Calculated results with some random noise added

* WSe2, Al(i) in the +1 charge state, bulk 2H: approximate HSE06 migration barrier (within the (0 0 1) plane) 1.29 eV
* InGaAs2 in P-4m2, Mg on interstitial sites in charge state +2, ordered zinc-blende: approximate HSE06 hopping barrier for long-range diffusion (within the (0 0 1) plane) 1.03 eV
* germanium, mobile interstitial In with charge +1: approximate r2SCAN energy barrier for diffusion (excluding formation) (in all three dimensions) 1.28 eV
* crystalline InGaZnO4, with Ga and Zn ordered in rows, Al atom at an interstitial site carrying total charge +3: approximate r2SCAN (remark: r2SCAN's barrier changed by +0.46 eV from the smaller supercell to the larger, so it may not be converged in the cell's size; In r2SCAN a form with the displaced host atom further from the guest, or the host further rearranged, lies up to 0.2 eV below the lowest compact form) activation energy for migration (along [0 1 0]) 2.03 eV
* ZnS, Ni on the Zn site paired with a Zn vacancy, q = -2, zinc-blende, unpaired electrons: 2: approximate r2SCAN migration enthalpy (in all three dimensions) 0.73 eV
* WS2 in P63/mmc, mobile interstitial P [-1], bulk 2H: approximate HSE06 energy barrier for diffusion (excluding formation) (within the (0 0 1) plane) 2.24 eV
* HfSiO4 in I41/amd, +1 state of the interstitial Ru atom, zircon-type, unpaired electrons: 1: approximate HSE06 (remark: If the spin changes on the way, to 3 unpaired electrons, the barrier in r2SCAN could be as low as 1.05 eV; If the spin changes on the way, to 3 unpaired electrons, the barrier in HSE06 could be as low as 1.08 eV) long-range migration barrier (along [0 0 1]) 1.66 eV
* wurtzite ZnO, Cr atom at an interstitial site in the +3 charge state, unpaired electrons: 3: approximate HSE06 long-range migration barrier (within the (0 0 1) plane) 1.11 eV
* Ru in P63/mmc, mobile interstitial O, hcp: approximate r2SCAN migration barrier (along [0 0 1]) 0.7 eV
* GeO2 in P3121, diffusing Ta interstitials in charge state +2, α-quartz, unpaired electrons: 1: approximate r2SCAN (remark: In r2SCAN a form with the displaced host atom further from the guest, or the host further rearranged, lies up to 0.3 eV below the lowest compact form) migration barrier (along [0 0 1]) 0.82 eV
* Al2O3 in C2/m, N_int in charge state -3, θ-phase: approximate r2SCAN rate-limiting migration barrier (along [0 1 0]) 1.4 eV
* InP in F-43m, mobile interstitial O in the 0 charge state, zinc-blende: approximate r2SCAN rate-limiting migration barrier (in all three dimensions) 2.4 eV
* Si in Fd-3m, Ti atom at an interstitial site in charge state +1, diamond-cubic, unpaired electrons: 3: approximate r2SCAN migration barrier (in all three dimensions) 1.99 eV
* Pt in Fm-3m, vacancy-assisted Sn on Pt sites (with V_Pt), fcc: approximate r2SCAN kinetic barrier to long-range diffusion (in all three dimensions) 1.67 eV
* NiSi2 in Fm-3m, P_Si–V_Si complex, fluorite-type: approximate r2SCAN migration barrier (in all three dimensions) 1.43 eV
* In2O3 in Ia-3, interstitial Mg atoms [+2], bixbyite: approximate HSE06 kinetic barrier to long-range diffusion (in all three dimensions) 1.46 eV
* HfO2 in P21/c, Ta_int [+5], monoclinic: approximate HSE06 diffusion barrier (along [1 0 1]) 2.51 eV
* tetragonal SrTiO3, F_O bound to a nearest-neighbour O vacancy in the +3 charge state: approximate r2SCAN (remark: The guest and the vacancy have formal charges of one sign, so they may repel, and be kept together only by the definition) migration barrier (in all three dimensions) 0.05 eV
* BN in P63/mmc, migration of interstitial Na, hexagonal, charge +1: approximate HSE06 migration barrier (within the (0 0 1) plane) 0.68 eV
* TaC in Fm-3m, aluminum hopping via vacancies, rock-salt, on Ta's site, paired with a vacancy of Ta: approximate r2SCAN (remark: The lowest form has the vacancy as far from the guest as the definition allows, so they may repel, and be kept together only by the definition) diffusion barrier (in all three dimensions) 5.13 eV